# Neural-network predictions for possibly hypothetical materials (not first-principles results)

1. Mg3La5 (Cmmm): ML-r2SCAN meta-GGA predicted band-gap energy 0.0 eV
2. CaZr2CeN4 (Cmmm): ML-r2SCAN meta-GGA predicted band-gap energy 0.0 eV